Estimates for ideal, clean interfaces

surrogate r2SCAN+rVV10 gives P4/mbm V3B2(110) on R3m NiS(11-20) a work of separation of 4.79 J m⁻².

surrogate r2SCAN+rVV10 predicts that P63/mmc Mo2GaC(10-10) on I4/mmm NbPd3(112) has a work of separation of 2.54 J m⁻².

surrogate r2SCAN+rVV10 gives GeSb2Te4(0001) [R-3m] on a Ga2O3(01-12) [R-3c] substrate a work of separation of 0.41 J m⁻².

surrogate r2SCAN+rVV10 predicts that WSi2(110) [I4/mmm] on a C(111) [Fd-3m] substrate (remark: this method failed a lab check: work of separation) has a work of separation of 5.57 J m⁻².

surrogate r2SCAN+rVV10 predicts that Cu(100) [Fm-3m] on a MgAl2O4(100) [Fd-3m] substrate (remark: this method failed a lab check: work of separation) has a work of separation of 1.4 J m⁻².

surrogate r2SCAN+rVV10 gives LuVO4(110) [I41/amd] on a TbPO4(110) [I41/amd] substrate a work of separation of 1.48 J m⁻².

surrogate r2SCAN+rVV10 predicts that YGa2(0001) [P6/mmm] on a Co(111) [Fm-3m] substrate has a work of separation of 3.18 J m⁻².

surrogate r2SCAN+rVV10 predicts that Nb2C(100) [Pnma] on a CuAl2(101) [I4/mcm] substrate has a work of separation of 3.77 J m⁻².

surrogate r2SCAN+rVV10 gives Pnma Cr3C2(100) on Fm-3m Co2FeAl(110) a work of separation of 4.44 J m⁻².

surrogate r2SCAN+rVV10 gives CuNbO3(110) [C2/m] on a CaSO4(100) [Cmcm] substrate a work of separation of 0.88 J m⁻².

surrogate r2SCAN+rVV10 predicts that Nb2B3(010) [Cmcm] on a Nb3Ge(100) [Pm-3n] substrate has a work of separation of 4.21 J m⁻².

surrogate r2SCAN+rVV10 gives WSi2(110) [I4/mmm] on a Ni2B(101) [I4/mcm] substrate a work of separation of 4.25 J m⁻².